2L-Pd2TlSe3 was studied in ML-r2SCAN+rVV10 (remark: this method failed a lab check), where its work of separation equals 0.526 J/m².

The neutral hafnium vacancy in HfNbSnB (P-3m1) (Hf-rich limit) was studied in ML-r²SCAN, where its formation energy equals 4.55 eV.